Neural-network predictions for real and hypothetical materials.

compound  space group  theory  ratio of absorption cross-section to particle volume for a small sphere suspended in water at wavelengths of 700 to 1350 nm [μm²/μm³]
Ti4NiRu  P4/mmm  ML-r2SCAN  4.21